Output of a DFT surrogate for real and hypothetical materials (not first-principles results):

formula  space group  functional  result
Rh2Se3  P-31c, No. 163  ML-r²SCAN  cohesive energy 4.17 eV/atom
Cu2NiGaF7  Pnma  ML-r²SCAN+U and HSE06  ionic permittivity 5.3
Hf4AlGeC2  P-6m2, No. 187  ML-r²SCAN  interband ε2 (0.75 eV) 28.6
Ca30In4Sb6Ru3Au2  Cmmm  ML-r²SCAN  reflectance (633 nm) 43.9 %